Output of a DFT surrogate for possibly hypothetical materials

crystal, symmetry, case, functional, γ_surf [J/m²]
La3Pr2Se4Cl, I-43m, (110) surface, ML-r²SCAN+rVV10, 0.93